Estimates, from a fitted model

For each compound: ML-estimated formation enthalpy [eV/atom]; ML-estimated incompressibility [gigapascals]
Na3ScI6 | -1.43 12.9
Li5Ag2 | -0.10 28.1
GdSb2 | -0.86 59
hexagonal La2GePd9 (#191) | -0.69 132
Ba2HfSnO6 | -3.17 169
Cs9O2 | -0.62 4.05
GdBiO3 | -2.51 86
CdBiIO2 | -1.13 45.3
TbN2 | -1.11 162
Na3MnV3O11 | -2.32 54
Br2CaH4O2 | -1.52 22.7
CsLiCl2 | -2.22 19.3
BrCl5 | -0.14 6.7
KTbO2 | -3.04 85
NaGdTe2 | -1.50 30.4
rhombohedral Rh1.94Tm0.1Se3 (#148) | -0.52 118